Rough figures, taken from calculations and perturbed at random

Compound & Space group & System & Theory & Remark & Result \\
\hline
SiC & - & interstitial He [0], 3C & approximate r2SCAN & - & migration barrier (in all three dimensions) 1.65 eV \\
monoclinic ZrO2 & - & Sr_Zr substitution beside germanium substituting for zirconium & approximate HSE06 & - & defect-pair binding energy for Ge_Zr(-2) + Sr_Zr(-2) → Ge_Zr–Sr_Zr(-4) -0.61 eV \\
diamond cubic Si & - & B occupying one Si site in the first coordination shell of Bi on the Si sublattice & approximate HSE06 & - & energy gain upon B_Si(-1) + Bi_Si(+1) → B_Si–Bi_Si(0) 0.57 eV \\
bixbyite In2O3 & Ia-3 & Si on In's site next to interstitial F & approximate HSE06 & Si_In–F_i(0) is lower with its parts further apart; Si_In–F_i can rearrange into a lower defect; F_i can rearrange into a lower defect & energy gain upon Si_In(+1) + F_i(-1) → Si_In–F_i(0) 0.8 eV \\
α-quartz SiO2 & - & P_Si substitutional defect and a single C atom replacing Si side by side & approximate HSE06 & - & binding energy of the neutral pair 1.37 eV \\
wurtzite AlN & - & extra, interstitial N atom paired with an extra, interstitial N atom & approximate HSE06 & - & binding energy in the neutral charge state 1.39 eV \\
In0.5Ga0.5As, with In and Ga in alternate (001) planes (the real alloy is mostly random) & - & nearest-neighbor pair of Si on the In site and a S_As substitution & approximate HSE06 & - & pair binding energy (S_As(+1) + Si_In(+1) → S_As–Si_In(+2)) -0.42 eV \\
anatase O$_{2}$Ti & - & interstitial vanadium diffusion, 5+ charge state & approximate HSE & - & migration barrier in all three dimensions 1.39 eV \\
TaN & P-6m2 & molybdenum migration by the vacancy mechanism, WC-type, on Ta's site, paired with a vacancy of Ta & approximate r2SCAN & - & diffusion barrier (within the (0 0 1) plane) 3.54 eV \\
GeO2 & P42/mnm & interstitial P diffusion, rutile, charge +5 & approximate r2SCAN & r2SCAN's barrier changed by +0.40 eV from the smaller supercell to the larger, so it may not be converged in the cell's size & migration barrier (along [0 0 1]) 1.11 eV \\
ferroelectric orthorhombic HfO2 & - & Zr_Hf substitutional defect with Ti on the Hf sublattice as its nearest neighbour & approximate HSE06 & the host may rearrange around Ti_Hf(+2) & binding energy (positive if they attract) (Ti_Hf(+2) + Zr_Hf(0) → Ti_Hf–Zr_Hf(+2)) -0.16 eV \\
θ-Al2O3 & - & Na interstitial in the +1 charge state & approximate r2SCAN & - & migration enthalpy (along [0 1 0]) 0.18 eV \\
HfZrO4 & Pc & C in place of one O atom next to a Si_Hf substitution, an ordered alloy & approximate HSE06 & - & (+2/+1) level measured from the valence band maximum 3.67 eV \\
C & - & +3 state of La_int, diamond-cubic & approximate r2SCAN & In r2SCAN, with 2 unpaired electrons, a form that isn't compact lies up to 1.6 eV below the one that the barrier counts from & migration enthalpy (in all three dimensions) 2.92 eV \\
InGaZnO4 & P2/m & N interstitial carrying total charge -1, ordered crystalline & approximate r2SCAN & - & diffusion barrier (along [0 1 0]) 0.92 eV \\
zinc-blende ZnS & - & interstitial H next to interstitial H & approximate HSE06 & - & E_B (neutral) 3.28 eV \\